Estimates for ideal, clean interfaces

We ran surrogate r²SCAN+rVV10 on Li(110) on Al2O3(100) (β-gallia structure) (remark: this method failed a lab check: a work of adhesion's change between two substrates) and found that its interfacial cleavage energy is 0.9 J/m^2.

We ran surrogate r²SCAN+rVV10 on I4/mmm Gd2BiO2(101) on C2/m As2Te3(001) (remark: this method failed a lab check: work of separation) and found that its work of separation (WoS) is 0.97 J/m^2.

We ran surrogate r²SCAN+rVV10 on a film of TiGe2 (010) on Ca3VN3 (010) (remark: this method failed a lab check: work of separation) and found that its work of separation (WoS) is 1.17 J/m^2.

We ran surrogate r²SCAN+rVV10 on W(110) on Al-ended Ti2AlN(0001) (211 MAX structure) (remark: this method has passed no lab check, and failed one on pairs that react) and found that its interfacial cleavage energy is 4.77 J/m^2.

When a film of VB2 (10-12) on Ba3P4 (010) is calculated with surrogate r²SCAN+rVV10 (remark: this method failed a lab check: work of separation), the work of separation (WoS) is 2.05 J/m^2.

When a film of TiO2 (100) (P42/mnm) on SrMg2Bi2 (10-11) is calculated with surrogate r²SCAN+rVV10, the work of separation (WoS) is 0.71 J/m^2.

When I4/mmm SrGa4(112) on Imm2 Cu2GeTe3(010) is calculated with surrogate r²SCAN+rVV10, the work of separation (WoS) is 0.89 J/m^2.

We ran surrogate r²SCAN+rVV10 on Ni (001) on a BN (110) (zinc blende structure) substrate (remark: this method failed its lab check) and found that its interfacial cleavage energy is 2.33 J/m^2.